Learned estimates of DFT results for real and hypothetical materials (not first-principles results):

[ML-r2SCAN meta-GGA] As4La2MgRh3 (P-4m2): plasma frequency = 3.50 eV